# A fitted model's guesses for materials that may not exist (not first-principles results)

We ran ML-DFT-r2SCAN on Al3F11 (space group I4_1/amd) and found that its hole effective mass m_p* is 5 mₑ. We ran ML-r2SCAN+rVV10 on a-Al-Zr-Ca-O (cation ratio Al:Zr:Ca = 82:10:8) (remark: a learned potential made the glass) and found that its formation energy per atom is -3.3 eV per atom. We ran ML-HSE06 + spin-orbit coupling on the Zn0.125Cd0.875S0.1875Se0.8125–InP heterointerface (substrate: InSb(001)) (remark: this method failed a lab check) and found that its E_v(Zn0.125Cd0.875S0.1875Se0.8125) - E_v(InP) is -0.5 eV. We ran ML-DFT-r2SCAN on NaInSnS4 (space group I-4) and found that its electronic dielectric constant is 4.5. When P4Pt3RuTe12V5 (space group P2_1/m) is calculated with ML-r2SCAN+rVV10, the predicted VBM–CBM gap is 0.0 eV. We ran ML-DFT-r2SCAN on Ca2TiO4 (space group R-3) and found that its incompressibility is 89 GPa. We ran ML-r2SCAN+U and HSE06 on MnO6Ti2 (space group I4_1md) and found that its electronic dielectric constant is 6.8. When a FIn3O4(010) slab (space group Cc) (from the bulk band edges) is calculated with ML-DFT-r2SCAN, the ionization potential (IP) is 7.3 eV. We ran ML-DFT-r2SCAN on DyOPSc (space group P4/nmm) and found that its incompressibility is 103 GPa. We ran ML-r2SCAN+rVV10 on a-Si29.3Al8.2B1.6O35.9N25 (remark: a learned potential made the glass) and found that its density ρ is 2.7 g/cm^3. When F8NbRa2 (space group Cm) is calculated with ML-DFT-r2SCAN, the hole effective mass m_p* is 41 mₑ. When AlCuS2 (space group I-42d) is calculated with ML-r2SCAN+rVV10, the κ_L (avg., isotopically pure, 300 K, r2SCAN-BTE) is 7 W/(m K). When the VN(100)/1L-WSi2N4 contact is calculated with ML-r2SCAN+rVV10, the unrelaxed W_sep is 0.4 J m⁻². We ran ML-r2SCAN+rVV10 on SSnTe (space group P2_1/c) and found that its κ_L (avg., isotopically pure, 300 K, r2SCAN-BTE) is 0.9 W/(m K). When WNi4 on top of 4H-SiC(0001) is calculated with ML-r2SCAN with HSE06 band edges (remark: this method failed a lab check), the n-type Schottky barrier height is 1.5 eV. When Ge3SSe4Y8 (space group R-3m) is calculated with ML-DFT-r2SCAN, the shear elastic modulus is 52 GPa. We ran ML-DFT-r2SCAN on GdBO3 (space group Cmcm) (temperature: 300) and found that its κ_L (avg., isotopically pure, 300 K, r2SCAN-BTE) is 6 W/(m K). When bcc W(110)/LuVO4(110) is calculated with ML-r2SCAN+rVV10 with HSE06 band edges (remark: this method failed a lab check), the n-type Schottky barrier height is 0.5 eV. When C2InSiW4 (space group P-6m2) is calculated with ML-DFT-r2SCAN, the incompressibility is 237 GPa. We ran ML-r2SCAN+rVV10 with HSE06 band edges on a CdF2(111)/Ge(111) heterostructure and found that its E_v(CdF2) - E_v(Ge) is -4.6 eV. We ran ML-DFT-r2SCAN on amorphous Fe-P-Hf alloy (20 at.% P and 4 at.% Hf, balance Fe) (remark: a learned potential made the glass) and found that its density ρ is 7.6 g/cm^3. We ran ML-r2SCAN+rVV10 on Te2Zn (space group Pnnm) and found that its shear elastic modulus is 21 GPa. When a-Si-Y-Al-O (cation ratio Si:Y:Al = 44:34:22) is calculated with ML-DFT-r2SCAN (remark: a learned potential made the glass), the formation energy per atom is -3.3 eV per atom. When CsHf12Te5 (space group P-1) is calculated with ML-DFT-PBEsol, the predicted VBM–CBM gap is 0.0 eV.